These calculated values have been blurred a little, so none is exact

Within approximate hybrid DFT (HSE06), Lu on Hf's site next to S on O's site in monoclinic HfO2 (P21/c) (remark: a level of Lu_Hf–S_O may be missing) is found to have a pair binding energy for neutral pair from neutral constituents (positive if bound) of 1.67 eV.